Machine-learning estimates, not calculations

{"formula": "Sr(111) on Pd2Si(11−21) (Fe2P structure)", "xc": "ML-predicted r2SCAN+rVV10", "remark": "this method has passed no lab check, and failed one on pairs that react", "reversible work per unit area to separate the interface into two free surfaces [J/m^2]": 2.12}
{"formula": "Ir(111) in contact with fluorite-type NiSi₂(110)", "xc": "ML-predicted r2SCAN+rVV10", "remark": "this method has passed no lab check, and failed one on pairs that react", "reversible work per unit area to separate the interface into two free surfaces [J/m^2]": 4.28}
{"formula": "hexagonal Dy(0001)/rhombohedral RbDyO₂(0001) junction", "xc": "ML-predicted r2SCAN+rVV10", "remark": "this method failed a lab check: work of separation", "work per unit area to separate the interface into two free surfaces [J/m^2]": 0.42}
{"formula": "I4/mmm Pt2Si(100) on P6322 Ni3N(0001)", "xc": "ML-predicted r2SCAN+rVV10", "work per unit area to separate the interface into two free surfaces [J/m^2]": 3.85}
{"formula": "Pm-3m Sc3InN(110) on C2 Ni5Ge3(100)", "xc": "ML-predicted r2SCAN+rVV10", "work per unit area to separate the interface into two free surfaces [J/m^2]": 3.14}
{"formula": "tetragonal CsAgO(110)/trigonal Hf₂N₂S(0001) junction", "xc": "ML-predicted r2SCAN+rVV10", "work per unit area to separate the interface into two free surfaces [J/m^2]": 0.44}
{"formula": "I4/mcm Cr5B3(001) on P-3m1 Co2AlSi2(01-11)", "xc": "ML-predicted r2SCAN+rVV10", "work per unit area to separate the interface into two free surfaces [J/m^2]": 5.06}
{"formula": "trigonal MgBr₂(0001)/orthorhombic KCuO₂(010) junction", "xc": "ML-predicted r2SCAN+rVV10", "work per unit area to separate the interface into two free surfaces [J/m^2]": 0.14}
{"formula": "cubic NdPt₂(100)/tetragonal MgGeP₂(001) junction", "xc": "ML-predicted r2SCAN+rVV10", "remark": "this method failed a lab check: work of separation", "work per unit area to separate the interface into two free surfaces [J/m^2]": 3}
{"formula": "orthorhombic Ti₃B₄(001)/tetragonal InGaAs₂(100) [zincblende (110)] junction", "xc": "ML-predicted r2SCAN+rVV10", "remark": "this method failed a lab check: work of separation", "work per unit area to separate the interface into two free surfaces [J/m^2]": 2.2}
{"formula": "hexagonal Sr(0001)/hexagonal Dy(101̄0) junction", "xc": "ML-predicted r2SCAN+rVV10", "work per unit area to separate the interface into two free surfaces [J/m^2]": 1.2}
{"formula": "La(111) in contact with CrB-type YSi(010)", "xc": "ML-predicted r2SCAN+rVV10", "remark": "this method has passed no lab check, and failed one on pairs that react", "reversible work per unit area to separate the interface into two free surfaces [J/m^2]": 1.78}
{"formula": "Ni(001) on HfN(001) (rock salt structure)", "xc": "ML-predicted r2SCAN+rVV10", "remark": "this method has passed no lab check, and failed one on pairs that react", "reversible work per unit area to separate the interface into two free surfaces [J/m^2]": 3.75}
{"formula": "Fm-3m Pt(111) on R-3c Cr2O3(10-11)", "xc": "ML-predicted r2SCAN+rVV10", "remark": "this method failed a lab check: work of separation", "work per unit area to separate the interface into two free surfaces [J/m^2]": 1.82}
{"formula": "cubic Cu(111)/orthorhombic Ru₄Si₃(010) junction", "xc": "ML-predicted r2SCAN+rVV10", "work per unit area to separate the interface into two free surfaces [J/m^2]": 3.53}
{"formula": "Re(0001) in contact with thortveitite-type Y₂Si₂O₇(111)", "xc": "ML-predicted r2SCAN+rVV10", "remark": "this method failed a lab check: a work of adhesion's change between two substrates", "reversible work per unit area to separate the interface into two free surfaces [J/m^2]": 1.01}